Machine-learning estimates, not calculations

According to estimated r2SCAN+rVV10, Mg₃NF₃(100) covered by ErMg(100) (remark: this method failed a lab check: work of separation) has an ideal work of separation of 1.33 J m⁻².
According to estimated r2SCAN+rVV10, BP(100) covered by Mg(0001) (remark: this method failed a lab check: work of separation) has an ideal work of separation of 2.02 J m⁻².